amorphous BaZrO3/3C-SiC interface by ML-r²SCAN with hybrid band edges (remark: a learned potential made the glass; this method failed a lab check) => band offset CBM(BaZrO3) − CBM(3C-SiC) 2.57 eV